| formula | space group | system | method | remark | transition level ε(0/-) measured from the VBM [eV] |
|---|---|---|---|---|---|
| Cu<sub>5</sub>AlO<sub>4</sub> | C2 | Cu vacancy | ML-r2SCAN with HSE06 band edges | further charges may be stable | 0.26 |
| SiSb<sub>2</sub> | Pbam | Sb vacancy | ML-r2SCAN+rVV10 with HSE06 band edges | further charges may be stable | 0.32 |
| K3VO3S | P21/m | N on O's site | ML-r2SCAN with HSE06 band edges | further charges may be stable | 1.83 |
| WMoSe<sub>2</sub>S<sub>2</sub> | P-6m2 | Er at the W position | ML-hybrid DFT (HSE06) | further charges may be stable; 4f levels left out | 0.17 |
| MgZn<sub>3</sub>Se<sub>4</sub> | I-42m | Li at the Mg position | ML-r2SCAN with HSE06 band edges | further charges may be stable | 0.35 |
| arsenic trisulfide (As<sub>2</sub>S<sub>3</sub>) | P2<sub>1</sub>/c | P at the S position | ML-hybrid DFT (HSE06) | further charges may be stable | 1.33 |
| RhGeTe | Pbca | N on Te's site | ML-hybrid DFT (HSE06) | further charges may be stable | 0.29 |
| sulfur mononitride (NS) | R-3m | P at the S position | ML-r2SCAN+rVV10 with HSE06 band edges | further charges may be stable | 1.59 |
| CdAl<sub>2</sub>Te<sub>4</sub> | I-4 | F at the Te position | ML-r2SCAN+rVV10 with HSE06 band edges | further charges may be stable | 1.41 |
| Mg<sub>2</sub>Cd<sub>3</sub>TeS<sub>4</sub> | I-4m2 | N at the S position | ML-DD-RSH-CAM | further charges may be stable | 0.39 |
| disodium cyanamide (Na<sub>2</sub>CN<sub>2</sub>) | I4/mmm | N vacancy | ML-hybrid DFT (HSE06) | further charges may be stable | 4.38 |
| Zn<sub>2</sub>Ge<sub>2</sub>As<sub>3</sub>P | C2 | Fe at the P position | ML-r2SCAN with HSE06 band edges | further charges may be stable | 0.39 |
| ThNI | P4/nmm | Se on I's site | ML-r2SCAN+rVV10 with HSE06 band edges | further charges may be stable | 0.85 |
| ZnAlPSe | R3m | Si at the P position | ML-hybrid DFT (HSE06) | further charges may be stable | 0.69 |
| C<sub>2</sub>H<sub>5</sub>N<sub>5</sub> | P3<sub>1</sub> | N vacancy | ML-hybrid DFT (HSE06) | further charges may be stable | 4.46 |
| Mg<sub>3</sub>CdS<sub>4</sub> | P-4m2 | Cd on the S site | ML-hybrid DFT (HSE06) | further charges may be stable | 3.61 |